Estimated by a model fitted to DFT

Calculations on the nearest-neighbour configuration of N at an interstitial site and a single F interstitial in 4H-SiC with estimated HSE06 (remark: shallow levels aren't counted) yield an energy of the +1/0 transition above the valence band top of 0.92 eV.
With ML-predicted HSE06, we obtain for the nearest-neighbour configuration of P at a site normally held by Hf and a single I atom replacing O in monoclinic HfO2 (remark: shallow levels aren't counted) a transition level above valence band (-2/-4) of 5.38 eV.